Surrogate-model predictions

{"formula": "cubic SrPd₂ (111) grown on trigonal Li₂ZrF₆ (101̄1)", "xc": "ML-estimated r²SCAN+rVV10", "remark": "this method failed a lab check: work of separation", "ideal work of separation (W_sep) [J/m^2]": 0.5}
{"formula": "hexagonal Ti₃SiC₂ (0001) grown on monoclinic In₂Si₂O₇ (110)", "xc": "ML-estimated r²SCAN+rVV10", "remark": "this method failed a lab check: work of separation", "ideal work of separation (W_sep) [J/m^2]": 3.66}
{"formula": "Ni (111) deposited on Ti-terminated Ti₂SnC (0001)", "xc": "ML-estimated r²SCAN+rVV10", "remark": "this method has passed no lab check, and failed one on pairs that react", "separation work [J/m^2]": 5.29}
{"formula": "orthorhombic SrHfO₃ (010) grown on cubic KZnF₃ (110)", "xc": "ML-estimated r²SCAN+rVV10", "ideal work of separation (W_sep) [J/m^2]": 1.01}
{"formula": "tetragonal Y₂BiO₂ (001) grown on cubic HgF₂ (100)", "xc": "ML-estimated r²SCAN+rVV10", "remark": "this method failed a lab check: work of separation", "ideal work of separation (W_sep) [J/m^2]": 3.88}
{"formula": "rhombohedral Bi (011̄2) grown on cubic Ac (111)", "xc": "ML-estimated r²SCAN+rVV10", "ideal work of separation (W_sep) [J/m^2]": 1.83}
{"formula": "Fm-3m Cu(110) on I4/mmm ZrAl3(101)", "xc": "ML-estimated r²SCAN+rVV10", "ideal work of separation (W_sep) [J/m^2]": 3.42}
{"formula": "GaSe (0001) (P6̄m2) grown on orthorhombic BaBr₂ (001)", "xc": "ML-estimated r²SCAN+rVV10", "ideal work of separation (W_sep) [J/m^2]": 0.24}